La0.5Y0.5Al0.5Sc0.5O3/KTaxNb1−xO3 (x = 0.5) heterojunction, pseudomorphic on La0.5Y0.5Al0.5Sc0.5O3(001) | an ML model of a dielectric-dependent hybrid with spin–orbit coupling (remark: this method failed a lab check) | barrier height for electrons going from the first layer to the second layer: -3.3 eV
Ba0.5Sr0.5Hf0.5Sn0.5O3/AgTaO3 heterojunction, pseudomorphic on NaNb0.75Sb0.25O3(001) | an ML model of a dielectric-dependent hybrid with spin–orbit coupling (remark: this method failed a lab check) | barrier height for electrons going from the first layer to the second layer: -2.5 eV